Neural-network predictions for possibly hypothetical materials (not first-principles results).

At the ML-r2SCAN level, AgCl (Fm-3m) shows a highest longitudinal phonon frequency at gamma of 186 cm-1. At the ML-r2SCAN shifted to the HSE06 gap with spin–orbit coupling level, Li4CaP2 (R-3m) shows an onset of direct absorption at 10 per μm of 2.89 eV.